2L-NiTeSe3 / ML-r²SCAN+rVV10 (remark: this method failed a lab check) / energy per unit area required to separate the layers 0.399 J/m²
2L-CrCuAs2S6 / ML-r²SCAN+rVV10 (remark: this method failed a lab check) / energy per unit area required to separate the layers 0.288 J/m²
2L-PSO4(OH) / ML-r²SCAN+rVV10 (remark: this method failed a lab check) / energy per unit area required to separate the layers 0.240 J/m²
2L-NbReTe4 / ML-r²SCAN+rVV10 (remark: this method failed a lab check) / energy per unit area required to separate the layers 0.347 J/m²